# Machine-learning estimates (not first-principles results)

With ML-r2SCAN with HSE06 band edges, we obtain for a substitutional N impurity at the O site (NO) in monoclinic Lu2Ti4O11 (space group C2/c, no. 15) (in the growth regime where the defect forms most readily) (remark: further charges may be stable) a formation energy with Fermi level in mid gap of 2.00 eV.

With ML-DFT-r2SCAN, we obtain for the interchange of one Zr atom and one W atom in cubic ZrW7 (space group Im-3m, no. 229) (charge: 0) an energy to exchange two nearby atoms of 0.20 eV.

With ML-DFT-r2SCAN, we obtain for Ti16Si3Mo9RuW3 (space group I4/mmm) a shear modulus of 53 GPa.

Calculations on BL RhNiSe4 with ML-r2SCAN+rVV10 (remark: this method failed a lab check) yield a work of separation of 0.672 J/m².

With ML-r2SCAN+rVV10 with HSE06 band edges, we obtain for Fm-3m CdF2(110) on Imma Ca3GeO(110) a valence offset (film less substrate) of -5.31 eV.

Calculations on triclinic ZnHgTeS (space group P1, no. 1) with ML-DFT-HSE06 yield an energy of formation of -0.48 eV per atom.

With ML-DFT-r2SCAN, we obtain for amorphous Co80Sr14Zr6 (remark: a learned potential made the glass) a formation energy of 0.12 eV/atom.

Calculations on the (1 0 0) facet of tetragonal La2Mn2O3S2 (space group I4/mmm, no. 139) (from the bulk band edges) with ML-DFT-r2SCAN yield an ionization potential of 3.73 eV.

With ML-r2SCAN+rVV10 with HSE06 band edges, we obtain for monolayer WSe2 on ZrSiTe (remark: this method failed a lab check) an electron barrier of 1.43 eV.

Calculations on germanium dissolved at low concentration in hexagonal Co (space group P6_3/mmc, no. 194) with ML-DFT-r2SCAN yield a heat of solution from its element of -0.29 eV.

With ML-DFT-r2SCAN, we obtain for orthorhombic Ca2Pt4SnSb3 (space group Pmm2, no. 25) a plasma frequency of 4.31 eV.

Calculations on Y(0001) on BaO(001) with ML-r2SCAN+rVV10 with HSE06 band edges yield an electron barrier of -0.07 eV.

With ML-r2SCAN+rVV10 with HSE06 band edges, we obtain for a substitutional Zr impurity at the La site (ZrLa) in tetragonal RaLa2ZnTe5 (space group I4/mcm, no. 140) (remark: further charges may be stable) a transition level above valence band (+1/0) of 0.73 eV.

With ML-DFT-r2SCAN, we obtain for the (1 0 5) facet of orthorhombic TaAlB4 (space group Immm, no. 71) an adsorption energy of Cl by r2SCAN of -1.91 eV.

Calculations on a-Hf0.6Mg0.4O1.6 in contact with GaN with ML-r2SCAN with hybrid band edges (remark: a learned potential made the glass; this method failed a lab check) yield an electron barrier of 1.85 eV.

Calculations on a-Si–Ca–O–N (29.9 at.% Si, 13.4 at.% Ca, 23.2 at.% O and 33.4 at.% N) with ML-r2SCAN with HSE06's shift (remark: a learned potential made the glass; this method failed a lab check) yield a predicted Tauc gap of 4.86 eV.